Surrogate-model predictions

We ran ML-HSE06 on the Mn_Cu–Mg_Cu pair in cuprite dicopper oxide (remark: shallow levels aren't counted) and found that its transition level below conduction band (+1/0) is 0.54 eV. When the F_i–Ca_Al pair in sapphire (aluminium oxide) is calculated with ML-estimated HSE06, the binding energy (positive if they attract) (Ca_Al(+1) + F_i(+1) → Ca_Al–F_i(+2)) is 0.77 eV. We ran ML-HSE06 on the Mg_Si–F_C pair in 4H-carborundum and found that its binding energy (positive if they attract) (F_C(+1) + Mg_Si(-2) → F_C–Mg_Si(-1)) is 2.83 eV. When Zn on Sn's site next to interstitial Co in rutile SnO2 (P42/mnm) is calculated with estimated HSE06, the binding energy (positive if they attract) (Zn_Sn(-2) + Co_i(+2) → Zn_Sn–Co_i(0)) is 2.56 eV. When the W_Ti–C_O pair in rutile titanium(IV) oxide is calculated with ML-predicted HSE06 (remark: shallow levels aren't counted), the transition level above valence band (+6/+4) is 2.37 eV. We ran surrogate HSE06 on P on Si's site next to interstitial Na in diamond cubic Si (Fd-3m) and found that its binding energy (positive if they attract) (Fermi level at mid-gap) is -0.54 eV. When the V_Al–Mn_Al pair in aluminium nitride is calculated with surrogate HSE06, the binding energy (positive if they attract) (Mn_Al(0) + v_Al(-1) → Mn_Al–v_Al(-1)) is 0.83 eV. We ran estimated HSE06 on Ca on Ga's site next to Zn on Ga's site in zinc-blende GaAs (F-43m) and found that its binding energy (positive if they attract) (Ca_Ga(-1) + Zn_Ga(-1) + h⁺ → Ca_Ga–Zn_Ga(-1)) is 0 eV.